Estimated by a model fitted to DFT

surrogate r2SCAN+rVV10 gives Al(111) [Fm-3m] on MoO3(100) [Pnma] (remark: this method failed a lab check: work of separation) an interface separation energy of 2.35 J/m2.
surrogate r2SCAN+rVV10 predicts that W5Si3(100) [I4/mcm] on HfTe2(0001) [P-3m1] has an interface separation energy of 1.14 J/m2.
surrogate r2SCAN+rVV10 gives R-3m B13C2(0001) on P63/mmc Zr3Al3C5(0001) an interface separation energy of 3.49 J/m2.
surrogate r2SCAN+rVV10 predicts that TiAl(001) [P4/mmm] on ScTe(10-13) [P63/mmc] has an interface separation energy of 2.82 J/m2.
surrogate r2SCAN+rVV10 gives TaTe2(20-1) [C2/m] on Ir(110) [Fm-3m] an interface separation energy of 1.82 J/m2.
surrogate r2SCAN+rVV10 gives Pm-3m MgPd(110) on I41/amd CaCrO4(100) (remark: this method failed a lab check: work of separation) an interface separation energy of 1.18 J/m2.
surrogate r2SCAN+rVV10 gives Pd4S(110) [P-421c] on Ag(111) [Fm-3m] an interface separation energy of 2.6 J/m2.
surrogate r2SCAN+rVV10 predicts that NiSi(001) [Pnma] on TaGe2(10-10) [P6222] has an interface separation energy of 3.37 J/m2.
surrogate r2SCAN+rVV10 gives Pd(110) [Fm-3m] on YP(100) [Fm-3m] an interface separation energy of 3.12 J/m2.
surrogate r2SCAN+rVV10 gives TaN(11-20) [P-6m2] on LuNbO4(110) [C2/c] (remark: this method failed a lab check: work of separation) an interface separation energy of 1.94 J/m2.
surrogate r2SCAN+rVV10 predicts that MnAl(001) [P4/mmm] on LaPd3(111) [Pm-3m] has an interface separation energy of 2.78 J/m2.
surrogate r2SCAN+rVV10 predicts that YGe3(010) [Cmcm] on TeO3(01-12) [R-3c] (remark: this method failed a lab check: work of separation) has an interface separation energy of 5.27 J/m2.
surrogate r2SCAN+rVV10 predicts that Co2MnGa(100) [Fm-3m] on Ca4As2O(001) [I4/mmm] (remark: this method failed a lab check: work of separation) has an interface separation energy of 1.61 J/m2.
surrogate r2SCAN+rVV10 predicts that V(110) [Im-3m] on CuAl(10-1) [C2/m] has an interface separation energy of 3.61 J/m2.
surrogate r2SCAN+rVV10 predicts that Sc2C(10-10) [P-3m1] on AlInAs2(112) [P-4m2] [zincblende (110)] (remark: this method failed a lab check: work of separation) has an interface separation energy of 2.19 J/m2.
surrogate r2SCAN+rVV10 gives CuAlTe2(110) [I-42d] on MgRh2O4(110) [Fd-3m] an interface separation energy of 2.21 J/m2.
surrogate r2SCAN+rVV10 predicts that PtIn2(111) [Fm-3m] on Hf2S(0001) [P63/mmc] has an interface separation energy of 2.91 J/m2.
surrogate r2SCAN+rVV10 gives CoGe(100) [C2/m] on Li3P(0001) [P63/mmc] (remark: this method failed a lab check: work of separation) an interface separation energy of 1.4 J/m2.
surrogate r2SCAN+rVV10 predicts that ZnO(0001)B [P63mc] on LaInO3(110) [Pnma] has an interface separation energy of 1.45 J/m2.
surrogate r2SCAN+rVV10 predicts that Zr(0001) [P63/mmc] on Sb(01-15) [R-3m] has an interface separation energy of 2.46 J/m2.
surrogate r2SCAN+rVV10 predicts that ErSb(100) [Fm-3m] on Co(100) [Fm-3m] has an interface separation energy of 2.32 J/m2.
surrogate r2SCAN+rVV10 gives Pd(111) [Fm-3m] on K2PdCl4(001) [P4/mmm] (remark: this method failed a lab check: work of separation) an interface separation energy of 0.45 J/m2.
surrogate r2SCAN+rVV10 predicts that Pm-3m VIr3(100) on P63/mmc NiSb(10-11) has an interface separation energy of 4.03 J/m2.
surrogate r2SCAN+rVV10 predicts that a film of Ce(111) on SnO(001) (remark: this method failed a lab check: a work of adhesion's change between two substrates) has a work of interfacial separation per unit area of 0.9 J/m2.